Au$_3$Cu/Ge(001) | ML-r2SCAN with HSE06 band edges (remark: this method failed a lab check) | Schottky barrier to the valence band -0.01 eV
Ni$_{25}$Si$_9$ (P$\bar{3}$, #147) | ML-r²SCAN | maximum Drude plasma frequency 2.47 eV
RuCu$_2$Tc (P3m1, #156) | ML-r²SCAN | maximum local magnetic moment 0.48 μ_B
Mn$_5$Zr$_3$Hf$_2$Si$_{10}$ (Cmmm, #65) | ML-r²SCAN | Fermi-level spin polarization magnitude 0.0 %
SnBeP$_{14}$ (Pnma, #62) | ML-r²SCAN | energy distance from the lowest conduction band to the next 0.00 eV
AlPt$_7$Nb$_6$ (R$\bar{3}$, #148) | ML-r²SCAN | DOS at the Fermi level 0.552 per eV per atom
MnMgY$_2$O$_6$ (R$\bar{3}$, #148) | ML-r2SCAN+U | m$_h$* along c 1.55 mₑ
Ni$_6$MnHf (P$\bar{6}$m2, #187) | ML-r²SCAN | atomisation energy per atom including spin-orbit effects 4.87 eV atom⁻¹
orthorhombic NiSb$_2$(010) deposited on cubic RuAl(110) | ML-r2SCAN+rVV10 | contact potential difference -0.12 eV
NaMgPSe4 (C2) | ML-r2SCAN+rVV10 shifted to the HSE06 gap | predicted optical absorption onset relative to E$_g$ 0.501 eV
K6MgSe4 (P63mc) | ML-r2SCAN+rVV10 | electron mass m* in the basal (ab) plane 0.36 mₑ
Hf3NiAl8 (C2/m) | ML-r²SCAN | real part ε$_1$ of the complex permittivity for 633 nm light 2.5
Ni$_2$Sc$_3$Si$_4$ (Fm$\bar{3}$m, #225) | ML-r²SCAN | mass density 4.36 g/cm3
VMnSi$_2$O$_7$ (Cm, #8) | ML-r2SCAN+U | elastic constant C$_{33}$ 218 GPa
ScPt/Ga$_2$AsSb(110) | ML-r2SCAN with HSE06 band edges (remark: this method failed a lab check) | Schottky barrier to the valence band 0.41 eV
Mn$_2$Ba$_3$SrO$_8$ (P4mm, #99) | ML-r2SCAN+U and HSE06 | electronic zero-frequency reflectivity R(0) 0.149
PbTl$_2$K$_2$Cl$_6$ (C2/m, #12) | ML-r2SCAN+rVV10 shifted to the HSE06 gap | direct optical absorption onset E$_{onset}$ at 10 μm⁻¹ 4.65 eV
Ti6PtSb2 (P-62m) | ML-r²SCAN | net spin moment 0.001 μB per atom
MgPGeO$_4$ (P4$_1$22, #91) | ML-r2SCAN shifted to the HSE06 gap | direct absorption coefficient at 589 nm 0.0 per μm
ZrTiS4 (C2/m) | ML-r2SCAN+rVV10 shifted to the HSE06 gap | direct absorption coefficient at 589 nm 21.2 per μm
Pd$_5$Ni$_6$Y$_{25}$SF$_3$ (P$\bar{3}$m1, #164) | ML-r²SCAN | Young's modulus E 70 GPa
Be$_2$NaP$_3$O$_{10}$ (P$\bar{1}$, #2) | ML-r²SCAN | m$_e$* (DOS) 0.55 mₑ
AlInAu$_6$Mg$_2$ (C2/m, #12) | ML-r²SCAN | cell volume per atom 18.6 Å^3/atom
(11$\bar{1}$) K$_2$ZnS$_2$O$_8$ surface (P2$_1$/c, #14), from the bulk band edges | ML-HSE | conduction band minimum below the vacuum level 1.03 eV